Output of a DFT surrogate for possibly hypothetical materials

| compound | theory | interface energy [J/m²] |
|---|---|---|
| BeTe (001) contacted by ScGa | ML-r2SCAN | -0.2 |
| BeTe (110) contacted by IrO2 | ML-r2SCAN | -3.7 |
| 4H-SiC (0001) contacted by ZrPd3 | ML-r2SCAN | 1.6 |
| Ga2AsSb (001) contacted by AuIn2 | ML-r2SCAN | 0.6 |
| AlN (0001) contacted by Gd3Si5 | ML-r2SCAN | 1.5 |
| N-terminated diamond (110) contacted by PdCu | ML-r2SCAN | 5.1 |
| ZnS (110) contacted by Nb5Si3 | ML-r2SCAN | 1.1 |
| MoB on c-BN(001) | ML-r2SCAN | 4.9 |